{"compound": "hexagonal LaCu2 (10-11) on a cubic Li2S (110) substrate", "method": "ML-r²SCAN+rVV10 with HSE06 band edges", "remark": "this method failed a lab check", "electron Schottky barrier [eV]": 1.11}
{"compound": "tetragonal MoSi2 (001) on a tetragonal MgSiAs2 (101) substrate, fit 2", "method": "ML-r²SCAN+rVV10 with HSE06 band edges", "remark": "this method failed a lab check", "electron Schottky barrier [eV]": 0.96}
{"compound": "cubic FeRh (110) on a rock-salt MgO (100) substrate", "method": "ML-r²SCAN+rVV10 with HSE06 band edges", "remark": "this method failed a lab check", "electron Schottky barrier [eV]": 3.38}
{"compound": "Pm-3m Fe4N(100) on Pnma NdGaO3(110)", "method": "ML-r²SCAN+rVV10 with HSE06 band edges", "remark": "this method failed a lab check; 4f levels left out", "electron Schottky barrier [eV]": 2.08}
{"compound": "tetragonal Zr2Si (001) on a SiO2 (100) (P4_12_12) substrate", "method": "ML-r²SCAN+rVV10 with HSE06 band edges", "remark": "this method failed a lab check", "electron Schottky barrier [eV]": 2.50}
{"compound": "rutile RuO2 (101) on a monoclinic Te2O5 (001) substrate", "method": "ML-r²SCAN+rVV10 with HSE06 band edges", "remark": "this method failed a lab check", "electron Schottky barrier [eV]": 0.88}
{"compound": "hexagonal YGa2 (11-20) on an orthorhombic MgB4 (101) substrate", "method": "ML-r²SCAN+rVV10 with HSE06 band edges", "remark": "this method failed a lab check", "electron Schottky barrier [eV]": 0.81}
{"compound": "R-3m Bi(01-12) on R-3m Bi2Te3(0001)", "method": "ML-r²SCAN+rVV10 with HSE06 band edges", "remark": "this method failed a lab check", "electron Schottky barrier [eV]": -0.81}
{"compound": "monoclinic CuAl (10-1) on an Al4Ce (010) (Cm) substrate", "method": "ML-r²SCAN+rVV10 with HSE06 band edges", "remark": "this method failed a lab check", "electron Schottky barrier [eV]": 0.58}
{"compound": "cubic HfRu (111) on a cubic BeS (110) substrate", "method": "ML-r²SCAN+rVV10 with HSE06 band edges", "remark": "this method failed a lab check", "electron Schottky barrier [eV]": 1.43}
{"compound": "α-Pt2Si (100) on a rhombohedral Al2O3 (0001) substrate", "method": "ML-r²SCAN+rVV10 with HSE06 band edges", "remark": "this method failed a lab check", "electron Schottky barrier [eV]": 5.27}
{"compound": "cubic CoSi2 (111) on a rock-salt TbN (100) substrate", "method": "ML-r²SCAN+rVV10 with HSE06 band edges", "remark": "this method failed a lab check; 4f levels left out", "electron Schottky barrier [eV]": -0.25}
{"compound": "tetragonal TiAl (001) on a trigonal Ge2Sb2Te5 (0001) substrate", "method": "ML-r²SCAN+rVV10 with HSE06 band edges", "remark": "this method failed a lab check", "electron Schottky barrier [eV]": -0.10}
{"compound": "P63/mmc Hf(0001) on R-3m CaCN2(01-12)", "method": "ML-r²SCAN+rVV10 with HSE06 band edges", "remark": "this method failed a lab check", "electron Schottky barrier [eV]": 1.56}
{"compound": "tetragonal FeNi (101) on an orthorhombic BiVO4 (010) substrate", "method": "ML-r²SCAN+rVV10 with HSE06 band edges", "remark": "this method failed a lab check", "electron Schottky barrier [eV]": 0.51}
{"compound": "monoclinic Pd7Se2 (100) on an InSe (0001) (P-6m2) substrate", "method": "ML-r²SCAN+rVV10 with HSE06 band edges", "remark": "this method failed a lab check", "electron Schottky barrier [eV]": 0.13}
{"compound": "orthorhombic ZrSi (010) on a rhombohedral YOF (01-12) substrate", "method": "ML-r²SCAN+rVV10 with HSE06 band edges", "remark": "this method failed a lab check", "electron Schottky barrier [eV]": 2.24}
{"compound": "cubic AcH2 (110) on an orthorhombic As2SO6 (001) substrate", "method": "ML-r²SCAN+rVV10 with HSE06 band edges", "remark": "this method failed a lab check", "electron Schottky barrier [eV]": 2.06}
{"compound": "rhombohedral Ti5Al2C3 (0001) on a tetragonal MnO2 (100) substrate", "method": "ML-r²SCAN+rVV10 with HSE06 band edges", "remark": "this method failed a lab check", "electron Schottky barrier [eV]": 0.19}
{"compound": "fcc Ag (100) on a perovskite PrScO3 (100) substrate", "method": "ML-r²SCAN+rVV10 with HSE06 band edges", "remark": "this method failed a lab check; 4f levels left out", "electron Schottky barrier [eV]": 2.60}
{"compound": "bcc Mo (111) on a SiC (110) (F-43m) substrate", "method": "ML-r²SCAN+rVV10 with HSE06 band edges", "remark": "this method failed a lab check", "electron Schottky barrier [eV]": 0.56}
{"compound": "cubic CoAl (111) on a rhombohedral Cs2O (0001) substrate", "method": "ML-r²SCAN+rVV10 with HSE06 band edges", "remark": "this method failed a lab check", "electron Schottky barrier [eV]": 1.72}
{"compound": "Pm-3m FeRh(110) on P-4m2 InGaAs2(100) [zincblende (110)]", "method": "ML-r²SCAN+rVV10 with HSE06 band edges", "remark": "this method failed a lab check", "electron Schottky barrier [eV]": -0.17}
{"compound": "tetragonal HfSiS (001) on a rhombohedral CaSnF6 (01-12) substrate", "method": "ML-r²SCAN+rVV10 with HSE06 band edges", "remark": "this method failed a lab check", "electron Schottky barrier [eV]": 0.97}
{"compound": "orthorhombic Pd3S (111) on a monoclinic Cu2SiS3 (010) substrate", "method": "ML-r²SCAN+rVV10 with HSE06 band edges", "remark": "this method failed a lab check", "electron Schottky barrier [eV]": 1.64}
{"compound": "bcc Ta (110) on a tetragonal K2PtCl4 (111) substrate", "method": "ML-r²SCAN+rVV10 with HSE06 band edges", "remark": "this method failed a lab check", "electron Schottky barrier [eV]": 0.69}
{"compound": "rhombohedral PdCoO2 (01-12) on a rock-salt MgO (100) substrate, fit 2", "method": "ML-r²SCAN+rVV10 with HSE06 band edges", "remark": "this method failed a lab check", "electron Schottky barrier [eV]": 4.10}
{"compound": "cubic AuZn (100) on a cubic BAs (110) substrate", "method": "ML-r²SCAN+rVV10 with HSE06 band edges", "remark": "this method failed a lab check", "electron Schottky barrier [eV]": 1.57}
{"compound": "Fm-3m DyH2(111) on Cmcm Al2TiO5(011)", "method": "ML-r²SCAN+rVV10 with HSE06 band edges", "remark": "this method failed a lab check; 4f levels left out", "electron Schottky barrier [eV]": 0.41}
{"compound": "Fm-3m ErAs(100) on Pca21 Bi2MoO6(110)", "method": "ML-r²SCAN+rVV10 with HSE06 band edges", "remark": "this method failed a lab check; 4f levels left out", "electron Schottky barrier [eV]": 0.10}
{"compound": "Pnnm CuSe2(010) on P21/c As2Se3(010)", "method": "ML-r²SCAN+rVV10 with HSE06 band edges", "remark": "this method failed a lab check", "electron Schottky barrier [eV]": 1.26}
{"compound": "Fdd2 Y3Ge5(001) on P63/mmc LiO(10-10)", "method": "ML-r²SCAN+rVV10 with HSE06 band edges", "remark": "this method failed a lab check", "electron Schottky barrier [eV]": 1.94}